| crystal | symmetry | case | method | remark | result |
|---|---|---|---|---|---|
| In0.5625Ga0.4375As/In0.9375Ga0.0625As0.8125P0.1875 heterojunction, pseudomorphic on InAs(001) | - | - | ML-HSE06 + spin-orbit coupling | this method failed a lab check | hole barrier from the first layer into the second 0.2 eV |
| CuPSe3 | R-3 | - | ML-r²SCAN | - | estimated band gap 0.2 eV |
| (01-15)-oriented Ru3YPt3 surface | R-3 | - | ML-r²SCAN | - | surface energy 2.0 J/m2 |
| Cs3ScP2O8 | P21/c | interstitial H atom (H_i) | an ML model of the study of a defect (r²SCAN, against HSE06's band edges) | further charges may be stable | defect's formation energy in mid-gap, under the growth that favours it 1.2 eV |